A fitted model's guesses for materials that may not exist (not calculations).

We ran ML-r2SCAN meta-GGA on the (112) surface of HgTiRh2 (space group Pnma) and found that its surface energy σ is 1.5 J/m².

When the (310) surface of Ti2Mo3Al5 (space group Fd-3m) is calculated with ML-r2SCAN meta-GGA, the surface energy σ is 2.1 J/m².

We ran ML-r2SCAN+U on the (1-10) surface plane of Na6GdCr4GaO12 (space group P-1, No. 2) and found that its surface energy σ is 1.0 J/m².

We ran ML-r2SCAN meta-GGA on the (131) surface plane of Y5Ta2C7 (space group Cmmm, No. 65) and found that its surface energy σ is 1.4 J/m².